{"formula": "Rb2ZrScTlTe3S3", "sg": "C2/c", "xc": "ML-r2SCAN+rVV10", "predicted electronic band gap [eV]": 0.5}